Learned estimates of DFT results for possibly hypothetical materials (not simulated directly).

## PrRh4B4(001) (P42/nmc)
an ML model of the study of adsorption in HSE06+D4 (starting from r²SCAN's structures) results
ΔE_ads of H (HSE06-D4): -0.54 eV

## Li6Zn9N8 (Imm2), (101) surface
an ML model of the study of adsorption in HSE06+D4 (starting from r²SCAN's structures) results
ΔE_ads of S (HSE06-D4): -1.10 eV

## Sr2AgCr3(02-21) (R-3m)
ML-r2SCAN results
r2SCAN Ead(OH): -2.25 eV

## Sc2NiGa3(001) (P21/m)
ML-r2SCAN results
energy of hydrogen adsorption with the regularized-restored SCAN (r²SCAN) functional: -0.38 eV

## Ba3RhBi (Pm-3m), (111) surface
an ML model of the study of adsorption in HSE06 (starting from r²SCAN+rVV10's structures) results
HSE06 adsorption energy of CO: -1.79 eV

## HfV2O7 (Pa-3), (100) surface
an ML model of the study of adsorption in HSE06 (starting from r²SCAN's structures) results
energy of hydrogen adsorption with the Heyd–Scuseria–Ernzerhof (HSE06) functional: -0.48 eV

## HfSnCl6(041) (Cmmm)
an ML model of the study of adsorption in HSE06+D4 (starting from r²SCAN+rVV10's structures) results
HSE06-D4 adsorption energy of CO: -0.31 eV

## Co10Al2B(10-10) (P-3m1)
an ML model of the study of adsorption in HSE06 (starting from r²SCAN's structures) results
energy of nitrogen adsorption with the Heyd–Scuseria–Ernzerhof (HSE06) functional: -0.70 eV

## Zr3BP2 (P-3m1), (10-12) surface
ML-RPBE results
RPBE adsorption energy of CH3: 0.37 eV

## BaCa7Mg12Si8Ge6(102) (P4)
ML-RPBE results
DFT (RPBE) adsorption energy for H*: -0.47 eV

## Ti2CrGa(10-1) (C2)
an ML model of the study of adsorption in HSE06+D4 (starting from r²SCAN+rVV10's structures) results
ΔE_ads of O (HSE06-D4): -2.99 eV

## V6FeNi(111) (Pm-3)
ML-BEEF-vdW, on RPBE's structures results
S adsorption energy (BEEF-vdW): -3.33 eV

## Pd14ZnAl(113) (P4/mmm)
an ML model of the study of adsorption in HSE06 (starting from r²SCAN's structures) results
HSE06 adsorption energy of CO: -1.95 eV

## BaSrTi2O6(100) (I4mm)
ML-RPBE results
DFT (RPBE) adsorption energy for H*: 0.31 eV

## Mn3GeIr(130) (Cmcm)
an ML model of the study of adsorption in HSE06+D4 (starting from r²SCAN's structures) results
HSE06-D4 adsorption energy of CO: -1.89 eV

## Hf5Te2 (I4/mmm), (301) surface
an ML model of the study of adsorption in HSE06 (starting from r²SCAN's structures) results
energy of sulfur adsorption with the Heyd–Scuseria–Ernzerhof (HSE06) functional: -3.07 eV